Estimated by a model fitted to DFT

With ML-estimated r2SCAN+rVV10, we obtain for the TiSe2(0001) [P-3m1]/TiSi(110) [Pnma] interface a work of separation (WoS) of 0.9 J/m2.

Calculations on the BaMoO4(001) [I4_1/a]/LaAlO3(01-12) [R-3c] interface with ML-estimated r2SCAN+rVV10 yield a work of separation (WoS) of 1 J/m2.

Calculations on the Hf5Te4(100) [I4/m]/Au(111) [Fm-3m] interface with ML-estimated r2SCAN+rVV10 yield a work of separation (WoS) of 1.5 J/m2.

Calculations on the Ag2SO4(111) [Fddd]/Si(110) [Fd-3m] interface with ML-estimated r2SCAN+rVV10 yield a work of separation (WoS) of 1.6 J/m2.